{"formula": "trigonal Mg₂Na₁₄O₉", "sg": "P3̄", "case": "O self-interstitial (Oᵢ)", "xc": "ML-r2SCAN with HSE06 band edges", "remark": "further charges may be stable", "(1+/0) thermodynamic transition level above the valence band edge [eV]": 0.54}
{"formula": "triclinic O₃Pu₂Rb₂Se₃Sn₂", "sg": "P1̄", "case": "Ba substitutional on Rb (Ba_Rb)", "xc": "ML-DD-RSH-CAM", "remark": "further charges may be stable", "(1+/0) thermodynamic transition level above the valence band edge [eV]": 1.90}